Rough figures, taken from calculations and perturbed at random.

The table lists the approximate r²SCAN+rVV10 interfacial cleavage energy for K(110) on top of TiSi-terminated Ti₅Si₃(0001) as 0.37 J/m^2.
For P-6m2 WC(11-20) on P41212 SiO2(101) (remark: this method failed a lab check: a barrier's change between two metals on one substrate), the φBp at the approximate r²SCAN+rVV10 with HSE06 band edges level of theory is 3.69 eV.
Here the band line-up shift (GaAs minus Ge) for the GaAs/Ge(001) heterojunction with Pb replacing an interfacial Ge atom (1.55×10¹⁴/cm²) is given by approximate r2SCAN meta-GGA as about 0.1 eV.
Checked the approximate HSE06 hybrid DFT metastable (0/1-) charge transition level below the CBM for F on O's site in α-quartz SiO2 (P3221) and got about 2.78 eV.
For W migration by the vacancy mechanism in NiSi (Pnma, orthorhombic, on Ni's site, paired with a vacancy of Ni), approximate r2SCAN meta-GGA gives the highest TS energy among impurity hops as 2.93 eV.
Approximate r2SCAN meta-GGA | the (Ca_{La}–Vac_{Al}) defect complex in rhombohedral lanthanum aluminate | binding energy of the complex (energy cost of separating the pair) for (Ca_{La}–Vac_{Al})′′′′ formed from Ca_{La}′ + Vac_{Al}′′′ | -0.79 eV
The reversible work of separation per unit interface area obtained with approximate r²SCAN+rVV10 for bilayer Hg3AsSe4I is 0.9 J/m^2.
The short answer is that the approximate r2SCAN meta-GGA E_f^vac for vacancy-assisted diffusion of substitutional W on Cu sites in cubic copper (No. 225, fcc) is about 1.22 eV.
The approximate r2SCAN meta-GGA result for the upper bound on the 3D migration barrier of K migration by the interstitial mechanism in ZnO (P63mc, wurtzite, charge +1) is 1.1 eV.
Within approximate HSE06 hybrid DFT, the energy on the substitutional site in the interior of Ge relative to the main interface site for Si in place of Ge at the interface of GaAs on Ge(110) (1.46×10¹⁴ per cm²) comes to about 0.04 eV.
Q: What is the approximate HSE06 hybrid DFT substitutional impurity energy in the second atomic plane of silicon, referenced to the principal interface site for the Si₀.₅Ge₀.₅/Si(111) heterojunction with P on an interfacial Ge or Si site (1.95×10¹⁴/cm²) (remark: the alloy is an ordered stand-in)? A: 0.01 eV.
The impurity segregation energy (interface minus bulk GaSb) for aluminum substituted for gallium at the interface of InAs grown on GaSb(001) (0.66×10¹⁴/cm²), according to approximate r2SCAN meta-GGA, is 0.00 eV.
Note on the (Na_{Ca}–O_{F}) defect complex in cubic calcium fluoride (No. 225): (1-/2-) charge transition level above the VBM with approximate HSE06 hybrid DFT is 5.1 eV.
Approximate r2SCAN meta-GGA predicts the (5+/1+) charge transition level above the VBM for the (Cl_{O}–Ge_{Zr}) defect complex in monoclinic zirconia (No. 14) (remark: Cl_O–Ge_Zr(+5) may not be converged; the host may rearrange around Cl_O–Ge_Zr(+5)) to be -0.2 eV.
The work of separation (WoS) obtained with approximate r²SCAN+rVV10 for the NaCl(100)/PbSe(100) interface is about 0.54 J/m^2.
What does approximate r²SCAN with hybrid band edges give for the VBO (hole barrier) of 4H-SiC covered by a-Ge₀.₈Si₀.₂O₂ (remark: a learned potential made the glass)? about 3.6 eV.
